formula & space group & system & theory & frequency below which heat is carried (90%) [cm-1] \\
\hline
Ca3Mo2S7 & #9 & T = 300 K & ML-r2SCAN+U & 131 \\
B2Be4Eu3Gd8O22 & #82 & T = 300 K & ML-r2SCAN & 161 \\
CeAsO4 & Pc & at 300 K & ML-r2SCAN & 203 \\
Ag2O11P4 & #12 & T = 300 K & ML-r2SCAN & 494 \\
CaMn2O4 & Pbcm & at 300 K & ML-r2SCAN+U & 317 \\
PtRuSn2Ta2 & #122 & T = 300 K & ML-r2SCAN & 120 \\
LiCoSnO4 & Imma & at 300 K & ML-r2SCAN+U & 191 \\
In2O16ScV4Y & #119 & T = 300 K & ML-r2SCAN & 254 \\
Ge3HfO8 & #2 & T = 300 K & ML-r2SCAN & 234 \\
Bi2ClO4Tm & #123 & T = 300 K & ML-r2SCAN & 302 \\
Be6SSe5 & #12 & T = 300 K & ML-r2SCAN+rVV10 & 154 \\
Ba3SrTe4 & Cmmm & at 300 K & ML-r2SCAN+rVV10 & 81 \\
CsSe2Y & #12 & T = 300 K & ML-r2SCAN & 111 \\
zirconium tungstate & #12 & T = 300 K & ML-r2SCAN+rVV10 & 228 \\
Sb2O5 & P1 & at 300 K & ML-r2SCAN & 163 \\
SnGeS & Cm & at 300 K & ML-r2SCAN+rVV10 & 92 \\
F20K7Rb & #46 & T = 300 K & ML-r2SCAN+rVV10 & 143 \\
lanthanum orthoniobate & #88 & T = 300 K & ML-r2SCAN & 299 \\
CaLiS3Y & #63 & T = 300 K & ML-r2SCAN & 195 \\
AgGaSiTe4 & #82 & T = 300 K & ML-r2SCAN+rVV10 & 58 \\
YN & Fm-3m & at 300 K & ML-r2SCAN & 292 \\
Ni3O8Sr2 & #2 & T = 300 K & ML-r2SCAN+U & 188 \\
La3AuGeS7 & P63 & at 300 K & ML-r2SCAN & 79 \\
Li4O6PdPt & #64 & T = 300 K & ML-r2SCAN & 216 \\
La15O18Te12Y5 & #74 & T = 300 K & ML-r2SCAN & 192 \\
Au3P7Sn & #11 & T = 300 K & ML-r2SCAN & 158 \\
N2NaO6Rb & #7 & T = 300 K & ML-r2SCAN & 122 \\
CaZnGe2O6 & C2/c & at 300 K & ML-r2SCAN & 206 \\
NbO3Tm & #62 & T = 300 K & ML-r2SCAN+U & 293 \\
H6MgRa2 & #164 & T = 300 K & ML-r2SCAN & 117 \\
AuKS & #63 & T = 300 K & ML-r2SCAN+rVV10 & 96 \\
CoO4V & #63 & T = 300 K & ML-r2SCAN+U & 245 \\